1. GaSb(100) contacted by ZrNi: ML-DFT (r2SCAN) interface energy E_int 0.18 J/m^2
2. InGaAs2(110) contacted by Nb3Sb: ML-DFT (r2SCAN) interface energy E_int 0.76 J/m^2
3. Mo3Ge on O-terminated diamond(001): ML-DFT (r2SCAN) interface energy E_int -1.48 J/m^2
4. AlN(10-10) contacted by ErH2: ML-DFT (r2SCAN) interface energy E_int 1.78 J/m^2